compound; theory; remark; Φ_Bn [eV]
diamond(110) covered by dimolybdenum nitride; ML-r2SCAN with HSE06 band edges; this method failed a lab check; 4.36
3C-SiC(100) covered by potassium; ML-r2SCAN with HSE06 band edges; this method failed a lab check; 0.77
InGaP2(001) covered by erbium dihydride; ML-r2SCAN with HSE06 band edges; "this method failed a lab check; 4f levels left out"; 0.51
diamond(111) covered by gadolinium monosilicide; ML-r2SCAN with HSE06 band edges; "this method failed a lab check; 4f levels left out"; 4.01
silicon(111) covered by VNi2Ga, with segregated Zr; ML-r2SCAN with HSE06 band edges; this method failed a lab check; 0.31
In2AsP(001) covered by V3Rh; ML-r2SCAN with HSE06 band edges; this method failed a lab check; 0.04
β-Ga2O3(001) covered by manganese monoboride; ML-r2SCAN with HSE06 band edges; this method failed a lab check; 0.47
MnAs on GaN(000-1); ML-r2SCAN with HSE06 band edges; this method failed a lab check; 0.93